Formula	Theory	Remark	Work of separation [J/m²]
InGaAs2(112) (P-4m2) [zincblende (110)]/Cu2SiS3(010) (Cc) interface	ML-r2SCAN+rVV10	this method failed a lab check	0.72
CaMgC2O6(10-14) (R-3)/BaSrTi2O6(100) (I4mm) [perovskite (110)] interface	ML-r2SCAN+rVV10	this method failed a lab check	1.11
Ba2Nb5O9(001) (P4/mmm)/ZnSiO3(110) (C2/c) interface	ML-r2SCAN+rVV10	this method failed a lab check	1.13
TiSi2(010) (Fddd)/MoSe2(0001) (P63/mmc) interface	ML-r2SCAN+rVV10	this method failed a lab check	0.53
GaSb(111)A (F-43m)/BaMg2Bi2(0001) (P-3m1) interface	ML-r2SCAN+rVV10	this method failed a lab check	0.89
NbC(100) (Fm-3m)/PdCoO2(01-15) (R-3m) interface	ML-r2SCAN+rVV10	this method failed a lab check	2.39
Cr2AlC(10-10) (P63/mmc)/MoSe2(0001) (P63/mmc) interface	ML-r2SCAN+rVV10	this method failed a lab check	0.56
YAg(100) (Pm-3m)/Sb2Se3(100) (Pnma) interface	ML-r2SCAN+rVV10	this method failed a lab check	3.36